# Learned estimates of DFT results for possibly hypothetical materials

[ML-r2SCAN on a learned potential's paths] CaAl2O4 [No. 11], Va_Ca migration, ion charge: 2, path: the easiest: Em = 1.4 eV
[ML-r2SCAN on a learned potential's paths] HfO [No. 189], Va_O migration, path: the easiest: Em = 3.4 eV